formula, space group, case, functional, remark, result
V₃Ga₂PbO₁₂, P-1, (001) surface, an ML model of the study of adsorption in HSE06+D4 (starting from r²SCAN's structures), -, ΔE_ads of H (HSE06-D4) -2.10 eV
largely disordered W3La on amorphous ZrO2 with 7 O/nm² between them, -, -, ML-r²SCAN, a learned potential made the glass, rigid work of separation 3.35 J/m^2